Estimated by a model fitted to DFT

InGaP2(100) [zincblende (110)] covered by copper gallium diselenide (110) by surrogate r2SCAN+rVV10 → work of separation W_sep 1.45 J m-2
molybdenum monocarbide (10−11) covered by molybdenum(110) by surrogate r2SCAN+rVV10 (remark: this method has passed no lab check, and failed one on pairs that react) → work of separation W_sep 4.53 J m-2